Approximate values from a learned model for real and hypothetical materials

When the (103) surface of LiRuO4 (I41/a) is calculated with ML-r2SCAN meta-GGA, the work function is 5.99 eV.
When YZrCu (P-3m1, #164) is calculated with ML-r2SCAN meta-GGA, the predicted band gap is 0.00 eV.
We ran ML-r2SCAN meta-GGA on a Mg<sub>3</sub>ScO<sub>4</sub>(110) slab (Pm-3m, #221) and found that its work function is 2.98 eV.
We ran an ML model of a dielectric-dependent hybrid+SOC on LaAl<sub>0.5</sub>Sc<sub>0.5</sub>O<sub>3</sub>/SrHf<sub>0.25</sub>Sn<sub>0.75</sub>O<sub>3</sub> on a (001) NdScO<sub>3</sub> substrate (remark: this method failed a lab check) and found that its electron barrier from the first layer into the second is -1.47 eV.